Estimated by a model fitted to DFT

| Compound | Functional | Remark | Work of separation [J/m²] |
|---|---|---|---|
| I4/mmm K2MgH4(001) deposited on I-42m Cu2HgSiTe4(001) | surrogate r²SCAN+rVV10 | - | 0.59 |
| P-3m1 BaMg2Bi2(10-11) on Pnma NdScO3(001) | surrogate r²SCAN+rVV10 | - | 0.97 |
| I41/amd TbVO4(100) deposited on F-43m AgI(110) | surrogate r²SCAN+rVV10 | - | 0.45 |
| Sc2Si2O7(110) (thortveitite structure)–Li(110) interface | surrogate r²SCAN+rVV10 | this method failed a lab check: a work of adhesion's change between two substrates | 1.08 |
| P42/mnm SnO2(110) on Fm-3m NaI(110) | surrogate r²SCAN+rVV10 | - | 0.53 |
| IrO2(100) (rutile structure)–Fe(110) interface | surrogate r²SCAN+rVV10 | this method has passed no lab check, and failed one on pairs that react | 3.92 |
| Fm-3m Yb(111) deposited on P-3m1 HfS2(0001) | surrogate r²SCAN+rVV10 | this method failed a lab check: work of separation | 1.8 |
| I4/mmm HfH2(112) on Pnna SnWO4(010) | surrogate r²SCAN+rVV10 | this method failed a lab check: work of separation | 1.49 |